Calculated results with some random noise added

The N-on-O substitution as a nearest neighbour of the N_O substitutional defect in β-Ga2O3 was studied in approximate HSE06, where its binding energy of the 0 complex equals 2.07 eV.

Within approximate HSE06, Ti on Si's site next to interstitial O in 4H-SiC is found to have a binding energy (positive if they attract) (Fermi level at the valence band's top) of 1.03 eV.

Within approximate HSE06, Si on Al's site next to Y on Al's site in wurtzite AlN is found to have a binding energy for all-neutral constituents of 0.51 eV.

Within approximate HSE06, one Ti atom in place of a host Zr atom immediately neighbouring substitutional La on the Zr site in monoclinic ZrO2 is found to have a binding energy in the neutral charge state of 0.43 eV.

Within approximate HSE06, the Sc_Hf-Cu_i pair in monoclinic HfO2 is found to have a binding energy evaluated at the conduction band's bottom of -0.18 eV.

Within approximate HSE06, the C_O-H_i complex in sapphire (Al2O3) is found to have a reaction energy gain for C_O(+2) + H_i(+1) → C_O–H_i(+3) of 0.39 eV.

Ti migration by the interstitial mechanism in Si (space group Fd-3m) (diamond-cubic, charge 0, unpaired electrons: 2) was studied in approximate HSE06, where its diffusion barrier (in all three dimensions) equals 1.63 eV.

The nearest-neighbour configuration of the V_Y defect and a single O vacancy in bixbyite Y2O3 was studied in approximate HSE06 (remark: at or just beyond a band edge in HSE06), where its (-3/-4) level measured from the valence band maximum equals 6.09 eV.

Within approximate HSE06, Cd on Ga's site next to Fe on Ga's site in alpha-GaN is found to have a defect-pair binding energy for Cd_Ga(+1) + Fe_Ga(0) → Cd_Ga–Fe_Ga(+1) of 0.18 eV.

Within approximate HSE06, Ga substituting for Hf next to substitutional Ta on the Hf sublattice in Hf0.5Zr0.5O2 in hafnia's polar orthorhombic form, with Hf and Zr in alternate (001) planes (remark: the host may rearrange around Ga_Hf–Ta_Hf(+2)) is found to have a transition level above valence band (+2/+1) of 0.14 eV.